Surrogate-model predictions

Crystal, Functional, Remark, Work of separation [J/m²]
Im-3m Cr(100) on F-43m ZnSe(110), surrogate r2SCAN+rVV10, this method failed a lab check: work of separation, 1.4